formula	space group	method	reflectance at 633 nm [%]
SrZn3Al4	P4/mmm	ML-r2SCAN	54.0
monoclinic Sr<sub>3</sub>Al<sub>6</sub>BiPd<sub>10</sub>Pt<sub>4</sub>	P2<sub>1</sub>/m	ML-r2SCAN+rVV10	59.2
hexagonal La-Y-Ir-In compound La<sub>3</sub>Y<sub>3</sub>Ir<sub>2</sub>In	P-62m	ML-r2SCAN	54.3
V5Fe2Ga	I4/mmm	ML-r2SCAN	57.0
tetragonal Ti<sub>2</sub>Pd<sub>9</sub>Sb (titanium palladium antimonide)	P4/mmm	ML-r2SCAN	63.2
rhombohedral Nb-V-Co-Pt compound Nb<sub>7</sub>V<sub>9</sub>Co<sub>2</sub>Pt<sub>4</sub>	R-3m	ML-r2SCAN	63.6
tetragonal Ca<sub>4</sub>Al<sub>3</sub>Zn<sub>8</sub>Ru<sub>3</sub>Au<sub>2</sub>	P-4m2	ML-r2SCAN	60.5
monoclinic Y<sub>4</sub>COS<sub>2</sub>	P2/m	ML-r2SCAN	27.1
rhombohedral Al<sub>8</sub>V<sub>3</sub>OS<sub>3</sub>	R-3m	ML-r2SCAN	47.5
orthorhombic Sr-Sc-Nb-Pd compound SrSc<sub>2</sub>Nb<sub>2</sub>Pd<sub>2</sub>	Amm2	ML-r2SCAN	58.3
monoclinic Ce-Ir compound Ce<sub>2</sub>Ir	C2/m	ML-r2SCAN	56.3
orthorhombic Ba-Ni-Sn compound BaNi<sub>3</sub>Sn<sub>2</sub>	Ibam	ML-r2SCAN	50.8
Sc2PtSi2	P4/mbm	ML-r2SCAN	46.6
trigonal Y-Rh-Pd compound Y<sub>4</sub>Rh<sub>3</sub>Pd	P3m1	ML-r2SCAN	57.9
tetragonal La-Mg-Ga compound LaMg<sub>4</sub>Ga<sub>2</sub>	P4<sub>2</sub>/mnm	ML-r2SCAN	64.0
tetragonal Sc<sub>3</sub>AuSi<sub>2</sub> (scandium gold silicide)	P4/mmm	ML-r2SCAN	55.6
Ho6Ni13Ga3	R-3m	ML-r2SCAN	64.0
tetragonal Sb<sub>2</sub>PtSi<sub>2</sub>	P4/mbm	ML-r2SCAN	57.3
tetragonal Sn-Ni-Zn compound SnNi<sub>6</sub>Zn	P4/mmm	ML-r2SCAN	69.0
tetragonal BaRhPdSb<sub>2</sub> (barium rhodium palladium antimonide)	P4/nmm	ML-r2SCAN	51.9
orthorhombic Ir-Sc compound Ir<sub>6</sub>Sc<sub>5</sub>	Immm	ML-r2SCAN	61.1
cubic Sr<sub>2</sub>ZrTaO<sub>6</sub> (strontium zirconium tantalum oxide)	Fm-3m	ML-r2SCAN	18.5
tetragonal Y<sub>3</sub>Sb (yttrium antimonide)	P4<sub>2</sub>/n	ML-r2SCAN	47.3
Mg6V9Si5	P42/n	ML-r2SCAN	53.9